A fitted model's guesses for materials that may not exist (not first-principles results).

amorphous Sb₂₇Se₇₃ / ML-r2SCAN+D3 (remark: a learned potential made the glass) / form. energy: -0.07 eV per atom
antimonous sulfate (P2₁/c, #14), H interstitial / ML-r2SCAN with HSE06 band edges (remark: further charges may be stable) / (0/1-) charge transition level above the VBM: 3.23 eV
strontium hafnium oxide (Sr₆HfO₈) (Fm3̄m, #225), at 300 K / ML-DFT-r2SCAN / phonon thermal conductivity of the isotopically pure crystal: 4.7 W/mK
amorphous 67.5HfO₂·14.5Y₂O₃·12TiO₂·6Al₂O₃ / ML-r2SCAN with HSE06's shift (remark: a learned potential made the glass; this method failed a lab check) / predicted optical gap E_opt from Tauc extrapolation: 4.46 eV
MnCo₆Al₅ intermetallic (Cmmm, #65) / ML-DFT-r2SCAN / bare plasma frequency ω_pl: 3.02 eV
a-SiO₂/(Cs,Na)O_x/a-HfO₂ (Cs:Na = 50:50 in the interlayer) / ML-DFT-r2SCAN (remark: a learned potential made the glass; this method failed a lab check; the HfO2 is largely crystalline) / ΔV_th: -2.055 V
Mn₅Tc intermetallic (C2/m, #12) / ML-r2SCAN, quasi-harmonic to first order / direction-averaged linear expansion coefficient α_L(300 K) computed with the r2SCAN functional: 13.1 ×10⁻⁶ K⁻¹
RbLuF4 (Pmma) / ML-DFT-r2SCAN / predicted band gap: 6.50 eV
O₁₂Sc₄Si₃ (P6₃/m, #176) / ML-DFT-HSE06 / predicted band gap: 6.16 eV
Zr₄TaFe₂Mo intermetallic (P4mm, #99) / ML-DFT-r2SCAN / formation enthalpy: 0.03 eV per atom
film of cubic HoAs(100) on monoclinic ZrS₃(001) / ML-r2SCAN+rVV10 with HSE06 band edges (remark: this method failed a lab check; 4f levels left out) / Schottky barrier height for electrons: 0.13 eV
CeFePa2O8 (P2/m) / ML-r2SCAN+U / formation enthalpy: -3.46 eV per atom
Cu₃LiO₈P₄Y₈ (Aem2, #39) / ML-DFT-HSE06 / predicted band gap: 1.08 eV
Pm-3m LaPb3(110) on P4bm Ba2TiSi2O8(100) / ML-r2SCAN+rVV10 (remark: this method failed a lab check) / work of separation: 0.91 J/m2
B₄GeW (P6/mmm, #191) / ML-DFT-r2SCAN / formation enthalpy: 0.03 eV per atom
ZrB2 on 3C-SiC(001) / ML-r2SCAN with HSE06 band edges (remark: this method failed a lab check) / Schottky barrier height for electrons: 0.45 eV
C₂₄H₁₂Cl₄O₈S₈ (Cmmm, #65) / ML-r2SCAN+rVV10 / hole mass: 2.80 m_e
copper magnesium sulfide (Cu₂Mg₃S₄) (I4̄2d, #122) / ML-DFT-r2SCAN / high-frequency dielectric constant ε_∞: 5.19
tetragonal La₂O₂Te(103)/cubic Ge(111) heterojunction, coincidence cell 2 / ML-r2SCAN+rVV10 with HSE06 band edges / valence-band offset (La₂O₂Te minus Ge): -1.13 eV
Ag2MnSnTe4 (Pmn21) / ML-r2SCAN+rVV10 / electron effective mass: 0.261 m_e
strontium indium gallium oxide (Sr₂InGaO₅) (Imma, #74) / ML-DFT-r2SCAN / static dielectric constant ε_0: 15.4
amorphous Si₀.₈₆Ti₀.₁₄O₁.₅₀₅N₀.₃₃ / an ML model of a learned potential / ρ_mass: 2.50 g cm⁻³
a-La$_{0.52}$Zr$_{0.29}$Hf$_{0.19}$O$_{0.65}$N$_{0.73}$ / ML-DFT-r2SCAN (remark: a learned potential made the glass) / static relative permittivity: 27.0
scandium iron germanide (Sc₄Fe₁₁Ge₅) (P4₂/mnm, #136) / ML-DFT-r2SCAN / shear modulus: 53 GPa
lithium terbium europium oxide (LiTbEu₂O₄) (Pnma, #62) / ML-DFT-r2SCAN (remark: 4f levels left out) / predicted band gap: 0.16 eV
zirconium cobalt germanide (Zr₂Co₃Ge) (P6₃/mmc, #194) / ML-DFT-r2SCAN / incompressibility: 161 GPa
lithium calcium aluminum nitride (LiCaAlN₂) (P2₁/c, #14), (100) surface plane / ML-DFT-r2SCAN / E_surf: 1.23 J/m2
Pd2Se (C2/c), (010) surface / ML-DFT-r2SCAN / electron work function: 5.14 eV
K₀.₅Na₀.₅Ta₀.₂₅Nb₀.₇₅O₃/Ba₀.₅Pb₀.₅SnO₃ heterostructure on La₀.₅Bi₀.₅In₀.₅Y₀.₅O₃(001) / an ML model of a dielectric-dependent hybrid + spin-orbit coupling (remark: this method failed a lab check) / conduction-band offset (Ba₀.₅Pb₀.₅SnO₃ minus K₀.₅Na₀.₅Ta₀.₂₅Nb₀.₇₅O₃): -0.11 eV
InAs₀.₁₂₅P₀.₈₇₅/In₀.₈₇₅Ga₀.₁₂₅As₀.₃₁₂₅P₀.₆₈₇₅ heterostructure on InP(001) / ML-HSE06 + spin-orbit coupling (remark: this method failed a lab check) / conduction-band offset (In₀.₈₇₅Ga₀.₁₂₅As₀.₃₁₂₅P₀.₆₈₇₅ minus InAs₀.₁₂₅P₀.₈₇₅): -0.08 eV
ZrS₂ monolayer contacted by PdTe₂ / ML-r2SCAN+rVV10 / unrelaxed interfacial cleavage energy: 0.26 J/m2
HfSc2V2Te5 (Pna21) / ML-DFT-PBEsol / electron-phonon resistivity at 300 K: 155 micro-ohm cm